Predictions of a model fitted to DFT (not calculations):

We ran an ML model of a dielectric-dependent hybrid + SOC on LaScO3/Sr0.5Ba0.5TiO3 (substrate: BaTi0.25Ge0.75O3(001)) (remark: this method failed a lab check) and found that its hole barrier from the first layer into the second is -0.2 eV.
We ran ML-r2SCAN+rVV10 on Ge4P6Ra3 in P2_1/m, No. 11 and found that its formation energy is -0.7 eV per atom.
When B8CaO16Sr3 in Pba2, No. 32 is calculated with ML-r2SCAN, the static dielectric constant is 7.
We ran ML-r2SCAN+rVV10 on a (20-1)-oriented surface of N2TiZn in Pm, No. 6 and found that its surface energy is 1.8 J/m².
We ran ML-r2SCAN+rVV10 on amorphous Sb35Ge14S25Te26 (remark: a learned potential made the glass) and found that its Young's modulus is 23 GPa.
We ran ML-r2SCAN on a (10-11)-oriented surface of PdRh6Sb4 in P-6m2, No. 187 and found that its adsorption energy of F by r2SCAN is -0.3 eV.
When amorphous (La2O3)0.437(Ta2O5)0.348(MgO)0.214 is calculated with ML-r2SCAN (remark: a learned potential made the glass), the static dielectric constant is 21.
When CaFe3O12W4 in Im-3, No. 204 is calculated with ML-GW (G0W0 from r2SCAN), the estimated band gap is 0.5 eV.
We ran ML-r2SCAN and r2SCAN+rVV10 on P2S7Zn2 in C2, No. 5 and found that its static dielectric constant is 8.
When Bi4Al2N in I4/mmm is calculated with ML-PBEsol, the bulk modulus is 50 GPa.
When O4SSr in Cmcm, No. 63 is calculated with ML-HSE06, the estimated band gap is 7.9 eV.
When Ag3Br24K2Li3Pb2Te3 in P312, No. 149 is calculated with ML-r2SCAN+rVV10, the hole mass is 2.9 m_e.
When CaMg26O32V2 in P1, No. 1 is calculated with ML-r2SCAN+rVV10 (remark: without LO-TO splitting), the highest zone-center phonon is 703 cm⁻¹.
When Sr0.5Pb0.5TiO3/NaNb0.5Sb0.5O3 on KNbO3(001) is calculated with an ML model of a dielectric-dependent hybrid + SOC (remark: this method failed a lab check), the electron barrier from the first layer into the second is 0.3 eV.
When an Au(100) contact to SnSe2 monolayer is calculated with ML-r2SCAN+rVV10, the unrelaxed work of separation is 1.0 J/m².
When AuTe2Y6 in Pnma, No. 62 is calculated with ML-r2SCAN, quasi-harmonic to first order, the mean linear thermal expansion at 300 K by r2SCAN is 12 10⁻⁶/K.
When the interface between Os(0001) and corundum-type Ga2O3(0001) is calculated with ML-r2SCAN+rVV10 with HSE06 band edges, the electron barrier is 2.0 eV.
We ran ML-r2SCAN+rVV10 on monolayer SnSe2 on HfSiS and found that its unrelaxed work of separation is 0.3 J/m².
When a (100)-oriented surface of N9OP in P2_1/c, No. 14 is calculated with ML-r2SCAN+rVV10, the ionization energy is 7.7 eV.
We ran ML-r2SCAN on CaIn6Ti6 in Immm, No. 71 and found that its estimated band gap is 0.0 eV.
We ran ML-r2SCAN on KRhO2 in R-3m and found that its electron effective mass is 1.1 electron masses.
When largely disordered Tl3Co/a-HfO2 is calculated with ML-r2SCAN (remark: a learned potential made the glass), the unrelaxed work of separation is 0.5 J/m².
When the P-3m1 Ge2Sb2Te5(0001)/P-3m1 TiS2(0001) interface is calculated with ML-r2SCAN+rVV10 with HSE06 band edges, the valence offset (film less substrate) is 0.3 eV.
We ran ML-r2SCAN on a neutral O vacancy in Ca2NiSbO6 in P-1 (O-rich) and found that its formation energy is 2.1 eV.
When the Te_Bi defect in BaBi2O6 in P-31m, No. 162 is calculated with ML-r2SCAN with HSE06 band edges (remark: further charges may be stable), the transition level above valence band (+1/0) is 2.6 eV.
We ran ML-r2SCAN+rVV10 with HSE06 band edges on the P-3m1 SnSe2(0001)/Fm-3m Xe(111) interface and found that its valence offset (film less substrate) is 1.6 eV.
We ran ML-HSE06 on GaLaO5Ti in C2/c, No. 15 and found that its electronic permittivity is 4.4.
When the Ti2AlN/BP(110) metal-semiconductor junction is calculated with ML-r2SCAN, the interface energy is -0.2 J/m².
When In0.0625Al0.25Ga0.6875N/In0.0625Al0.3125Ga0.625N (substrate: GaN(0001)) is calculated with ML-HSE06 + SOC (remark: this method failed a lab check), the hole barrier from the first layer into the second is 0.0 eV.
When As and Ni on each other's sites in As2MgNi2 in I4/mmm, No. 139 (charge: 0) is calculated with ML-r2SCAN, the energy to exchange two nearby atoms is 2.1 eV.
We ran ML-r2SCAN on Cr2RhSe4 in Cm, No. 8 and found that its shear modulus is 41 GPa.
We ran ML-r2SCAN+rVV10 on Br3Mg6P2Sb in C2/m, No. 12 and found that its hole mass is 1.0 m_e.